In0.5Al0.5As0.4375P0.5625/AlAs1−xSbx (x = 0.25) heterojunction, strained to InP (001) | ML-HSE06 with spin–orbit coupling (remark: this method failed a lab check) | conduction-band edge of AlAs0.75Sb0.25 above that of In0.5Al0.5As0.4375P0.5625: -0.01 eV
ordered Cs0.25Rb0.75FeBr4 [Pnma] | ML-r2SCAN+U+rVV10 | electron effective mass m*: 25.7 m_e
Ir [Fm-3m], dilute Sc solute | ML-r2SCAN | solution enthalpy referenced to the pure solute element: -2.41 eV
Li3W4O24P5 [P1] | ML-r2SCAN+U | predicted band gap E_g: 1.55 eV
MnPt(001)/Bi2Al4O9(010) contact | ML-r2SCAN+rVV10 with HSE06 band edges (remark: this method failed a lab check) | E_c − E_F at the interface: 1.10 eV
ErAu on ZnTe(110) | ML-r2SCAN with HSE06 band edges (remark: this method failed a lab check; 4f levels left out) | E_c − E_F at the interface: 0.71 eV
Al2Co4La3 [C2/m] | ML-r2SCAN | predicted band gap E_g: 0.00 eV
gold, dilute Sr impurity | ML-r2SCAN | solution enthalpy referenced to the pure solute element: -1.39 eV
BaAl2Te4(100) on hexagonal MoTe2(0001), lattice match 2 | ML-r2SCAN+rVV10 with HSE06 band edges | valence-band edge of BaAl2Te4 above that of MoTe2: -0.66 eV
Ir(111) on MgTiO3(0001) (ilmenite structure) | ML-r2SCAN+rVV10 with HSE06 band edges | E_c − E_F at the interface: 3.01 eV
InxAl1−xAs (x = 0.625)/InxAl1−xP (x = 0.6875) heterojunction, strained to Al0.75Ga0.25As (001) | ML-HSE06 with spin–orbit coupling (remark: this method failed a lab check) | valence-band edge of In0.625Al0.375As above that of In0.6875Al0.3125P: 0.59 eV
CdPu2Si3 [Fmmm] | ML-r2SCAN | predicted band gap E_g: 0.00 eV